Estimated by a model fitted to DFT

ML-estimated HSE06 gives Al on Ge's site next to interstitial Mn in alpha-quartz GeO2 (P3121) (remark: shallow levels aren't counted) a transition level above valence band (0/-1) of 5.25 eV.

ML-estimated HSE06 predicts that a complex of silver on the silicon site and aluminum on the silicon site in quartz (SiO2) (P3221) has a fixed-charge binding energy (q = +1) of 1.05 eV.

ML-predicted HSE06 predicts that the Mg_Si substitutional defect next to the As-on-Si substitution in 4H-SiC has a binding energy when E_F lies at the conduction band's bottom of 0.9 eV.

estimated HSE06 predicts that the nearest-neighbour configuration of an interstitial N atom and Sc on the Al sublattice in θ-Al2O3 (C2/m) has a binding energy of the complex formed via Sc_Al(0) + N_i(+1) → Sc_Al–N_i(+1) of 0.16 eV.

ML-estimated HSE06 gives Pd on Si's site next to interstitial F in silicon a binding energy (positive if they attract) (Pd_Si(0) + F_i(+1) → Pd_Si–F_i(+1)) of 0.81 eV.

estimated HSE06 gives Zn on Al's site next to interstitial Li in wurtzite AlN a pair binding energy (Zn_Al(0) + Li_i(+1) → Zn_Al–Li_i(+1)) of 0.3 eV.

ML-HSE06 gives substitutional Mg on the Hf site paired with one H atom in an interstitial position at nearest-neighbour distance in hafnon (HfSiO4) a binding energy (positive if they attract) (between neutral defects) of 6.2 eV.

ML-predicted HSE06 predicts that a cobalt atom at an interstitial site beside nitrogen replacing an oxygen atom in o-HfO2 (Pca21) (remark: shallow levels aren't counted) has a ε(-3/-4) referenced to the valence band edge of 6.01 eV.

surrogate HSE06 predicts that yttrium in place of one indium atom next to interstitial oxygen in bixbyite In2O3 (Ia-3) has a complex binding energy, Y_In(0) + O_i(-2) → Y_In–O_i(-2) of 0.54 eV.

ML-HSE06 predicts that a complex of Cu at a Mo site and a K atom at an interstitial site in bulk 2H-MoS2 (remark: shallow levels aren't counted) has a ε(0/-1) − E_V of 0.38 eV.

ML-estimated HSE06 predicts that a nearest-neighbor pair of a F atom at an interstitial site and P replacing a Ga atom in wurtzite GaN has a binding energy (positive if they attract) (P_Ga(0) + F_i(-1) → P_Ga–F_i(-1)) of 0.8 eV.

surrogate HSE06 gives the 1NN complex of Sr at a site normally held by Ce with a vacant Ce site in fluorite CeO2 a binding energy associated with Sr_Ce(-2) + v_Ce(-2) → Sr_Ce–v_Ce(-4) of 0.15 eV.

ML-predicted HSE06 predicts that Zn at a site normally held by La and substitutional Cl on the O site side by side in rhombohedral LaAlO3 has a pair binding energy for a Fermi level at the valence band's top of 0.93 eV.

ML-HSE06 gives a C_Si substitution paired with a carbon interstitial in β-Si3N4 a binding energy (positive if they attract) (Fermi level at mid-gap) of 2.98 eV.

ML-HSE06 predicts that the Li_Hf-Sc_Hf complex in HfZrO4 (Pc) (an ordered alloy) has a reaction energy gain for Li_Hf(-1) + Sc_Hf(-1) → Li_Hf–Sc_Hf(-2) of 0.33 eV.

estimated HSE06 gives the nearest-neighbour configuration of B substituting for Ca and substitutional Be on the Ca site in fluorite CaF2 (remark: shallow levels aren't counted) a transition level below conduction band (-2/-3) of 0.28 eV.

ML-HSE06 gives substitutional P on the O site and the V_Ti defect on neighbouring sites in anatase TiO2 (remark: shallow levels aren't counted) a +5/+3 charge-state transition energy above the VBM of 1.64 eV.

ML-estimated r2SCAN predicts that migration of interstitial Na in YOF (R-3m) (rhombohedral, charge +1) has a hopping barrier for long-range diffusion of 1.91 eV.

ML-estimated HSE06 predicts that one Cl atom in place of a host O atom and one Mn atom in an interstitial position on neighbouring sites in α-SnO (P4/nmm) has a neutral-state association energy of -0.23 eV.

ML-estimated r2SCAN predicts that Se migration by the vacancy mechanism in MgO (Fm-3m) (rock-salt, on O's site, paired with a vacancy of O, charge 0) has a migration energy of 4.92 eV.

surrogate r2SCAN predicts that vacancy-mediated P diffusion in Mo (Im-3m) (bcc, on Mo's site, paired with a vacancy of Mo) has a hopping barrier for long-range diffusion of 1.49 eV.

estimated HSE06 gives a Hf_B substitution paired with an extra, interstitial O atom in h-BN (P63/mmc) a charge-conserving binding energy for Hf_B(+1) + O_i(-2) → Hf_B–O_i(-1) of 4.15 eV.

ML-predicted r2SCAN gives Zr hopping via vacancies in GaSb (F-43m) (zinc-blende, on Ga's site, paired with a vacancy of Ga, charge -2) a migration barrier of 1.96 eV.

estimated HSE06 gives Br migration by the interstitial mechanism in SnO2 (P42/mnm) (rutile, charge +3) a migration energy of 1.17 eV.

ML-estimated HSE06 predicts that Mg on Ga's site next to Te on O's site in β-Ga2O3 (remark: shallow levels aren't counted) has a ε(+4/+3) − E_V of 0.53 eV.

ML-HSE06 predicts that a complex of the Cl_i defect and the Cl interstitial at nearest-neighbour separation in germanium has a neutral binding energy of 1.04 eV.

surrogate HSE06 gives substitutional Na on the C site directly beside the Fe interstitial in diamond (remark: shallow levels aren't counted) a +1/0 thermodynamic level (from VBM) of 1.79 eV.

estimated HSE06 gives the Be_Zr-Cl_i pair in monoclinic ZrO2 a fixed-charge binding energy (q = -3) of 0.66 eV.

ML-HSE06 gives a complex of an empty In lattice site and one O atom in an interstitial position at nearest-neighbour separation in crystalline InGaZnO4, with Ga and Zn ordered in rows an energy lowering upon pairing, v_In(-3) + O_i(0) → v_In–O_i(-3) of 0.7 eV.

ML-HSE06 predicts that O on As's site next to O on As's site in zinc-blende GaAs (F-43m) has a binding energy when E_F lies at mid-gap of 0.56 eV.

surrogate HSE06 gives Ni substituting Y and migrating via a Y vacancy in the -2 charge state in Y2O3 (bixbyite) a migration enthalpy of 2.57 eV.

ML-estimated HSE06 predicts that a nearest-neighbor pair of a Fe_i interstitial and substitutional chlorine on the oxygen sublattice in hexagonal La2O3 (P-3m1) (remark: shallow levels aren't counted) has a location of ε(0/-1) above the valence band edge of 4.89 eV.